Estimates, from a fitted model

Columns: ML-estimated Debye temperature [K]; ML-estimated melting temperature T_m [kelvin]; ML-estimated room-temperature thermal conductivity [W m⁻¹ K⁻¹]; ML-estimated enthalpy of formation from the elements [eV/atom]; ML-estimated rigidity modulus [GPa]
Nb2Te (space group P4/nmm, tetragonal): 265 1933 7.8 -0.34 41.4
Cs2S9Ga2P2: 205 975 1.1 -0.94 10.8
Mo5P2.5B0.5: 466 2084 13 -0.48 120
CAl1.72Zn1.28: 519 1317 27 -0.15 69
Lu0.4Sc0.6MnSi: 408 1734 3.9 -0.66 71
Cu4LuLa2Si2P8: 362 1515 5.5 -0.78 52
BiCd: 119 454 10 0.01 13.2
Sn2Sc2Hf: 287 1863 10 -0.70 47.9
Cu2Ni0.49Fe0.51: 353 1189 69 0.02 55
BeEu6O13Sc2: 406 2185 3.3 -3.53 63
SiPRh: 500 1608 16 -0.67 104
KTaSe2: 268 1627 3.2 -1.11 40.4
Nb4.77S3Te: 317 1850 6.6 -0.88 59
Ti3Al0.3Ga0.7: 445 1721 6.6 -0.31 57
Ru3Sb6Sm: 279 1564 3.0 -0.45 61
CeSi2Mo2N: 419 2034 7.6 -0.81 97
Al3Sc0.7Zr0.3: 563 1659 39 -0.49 70
PtSb1.27Sn0.73: 246 1261 3.2 -0.50 51
Cr3KI10: 136 743 0.68 -0.71 8.4
RhGa2: 356 1217 22 -0.57 66
TaPbO2: 221 1651 19 -2.05 44.0
Zn3GeTe3Se: 219 1111 1.7 -0.47 20.5
thulium hafnate: 455 2620 1.8 -3.85 97
SmCu6.2Al5.8: 435 1369 35 -0.33 69
LaSi3Ni: 441 1691 26 -0.69 71
Ga2Nb: 390 1576 16 -0.32 79
NbMoTi: 341 2143 28 -0.12 55
Ni0.8415Co0.0085V2Se4: 272 1305 2.5 -0.76 38.3
Nb20.4Rh1.14Ru4.56Ge3.9 (space group P4_2/mnm, tetragonal): 398 2115 11 -0.35 96
Te2O3: 247 972 2.9 -1.04 25.8
V2SeN: 432 1974 6.9 -0.98 83
Ni2MnCa2As2O2: 280 1438 4.1 -1.47 44.4